ML estimates for possibly hypothetical materials.

crystal, space group, functional, estimated band gap with SOC [eV]
Pt₂Al₃Ga₄P, P4/m, ML-r2SCAN, 0.00